Estimates, from a fitted model

# ML-estimated volume per atom [Å³]; ML-estimated formation enthalpy [eV/atom]
K3FeCaO14P4 = 14.40 -2.59
Cd2YRbTe4 = 34.6 -1.01
SnPdYb = 21.5 -0.89
BaPt0.99Ni0.01Sn3 (space group I4mm) = 26.4 -0.72
Sr2Zn(OH)6 (strontium hexahydroxozincate) = 10.12 -1.78
Yb8Li3H2Cl17 = 21.6 -2.31
Lu7Nb2C2 = 21.9 -0.37
GaCsO2 = 18.28 -2.12
ScAl3B4S12 = 19.56 -1.02
CsAs3Te2O12 (space group P63) = 15.49 -1.41
Pb3V12Ba6Rb2S40 = 23.9 -1.18
Ru0.9Hf0.1O2 = 10.57 -1.35
Na2ZrF2(SeO3)2 (space group Cmce) = 14.31 -2.18
Cs2B2Pt = 27.5 -0.17
OSn2 = 21.4 -0.84
Be2EuAs2 = 18.59 -0.79
Ni2V2Se2O11 = 12.33 -1.55
Mo2SnH12C4O2Cl2 = 11.89 -0.38
Mg0.01Fe0.99Se = 19.37 -0.36
Nd2Se3O12 = 14.50 -1.83
ZrRb6Ge2F18 = 16.89 -3.21
Li2ZnFeF7 = 10.95 -2.83
CdH4Pb2Ge6N6O8 = 12.98 -0.90
SmCNO2 = 12.46 -2.25
Li2H2C3Se2O7F6 = 12.02 -1.55
AsMg = 21.7 -0.59
SnPt2K2 = 27.3 -0.40
LaBPb3I2O5 = 21.9 -1.96
Na4Ge3B6O17 = 10.47 -2.41
Cs3Ga2O4 = 20.7 -1.96
Bi3Ca2 = 31.7 -0.73
Rb5SbO5 = 21.9 -1.69